Properties predicted by machine learning (not calculations)

1. BaSrMnS3 (112) [Cmcm]: ML-RPBE H adsorption energy (RPBE) 0.90 eV
2. V3Sn (221) [Pm-3n]: ML-RPBE RPBE Ead(CO) -2.58 eV
3. LaIr5P2 (001) [Immm]: ML-RPBE RPBE Ead(OH) -0.76 eV
4. Hf3Sc2Sn5Pd30 [P4/mmm], (112) surface: an ML model of the study of adsorption in HSE06+D4 (starting from r²SCAN's structures) HSE06-D4 adsorption energy of CO -1.84 eV
5. SrCaGe (113) [Fmmm]: an ML model of the study of adsorption in HSE06+D4 (starting from r²SCAN's structures) E_ads(H) from HSE06+D4 -0.58 eV
6. TlRh3O6 [C2/m], (10-1) surface: an ML model of the study of adsorption in HSE06 (starting from r²SCAN's structures) DFT-HSE06 adsorption energy of atomic oxygen 2.03 eV
7. Mn4Ni (120) [I4/m]: ML-RPBE H adsorption energy (RPBE) -0.51 eV
8. Pd2As3Se (0001) [P-3m1]: an ML model of the study of adsorption in HSE06+D4 (starting from r²SCAN's structures) E_ads(H) from HSE06+D4 0.04 eV
9. Fe20Sn3Si6 (111) [Fm-3m]: an ML model of the study of adsorption in HSE06 (starting from r²SCAN+D4's structures) HSE06 adsorption energy of CO -1.91 eV
10. MgVNi2 (110) [P4/mmm]: ML-RPBE O adsorption energy (RPBE) -1.71 eV
11. MnSn7O16 (001) [P2_1/m]: an ML model of the study of adsorption in HSE06 (starting from r²SCAN's structures) HSE06 adsorption energy of NH3 -1.55 eV
12. CsBiS2 (100) [Fd-3m]: ML-r²SCAN CO adsorption energy (r2SCAN) -0.30 eV
13. Mn4GaAlC2 (10-11) [P-6m2]: an ML model of the study of adsorption in HSE06+D4 (starting from r²SCAN's structures) E_ads(S) from HSE06+D4 -1.87 eV
14. Er5Rh2Te2 (021) [Cmce]: ML-r²SCAN NH3 adsorption energy (r2SCAN) -1.05 eV
15. MgCrO4 [I-4], (112) surface: ML-RPBE O adsorption energy (RPBE) 3.17 eV
16. Ir5Al3 (104) [P4/mmm]: ML-RPBE O adsorption energy (RPBE) -0.05 eV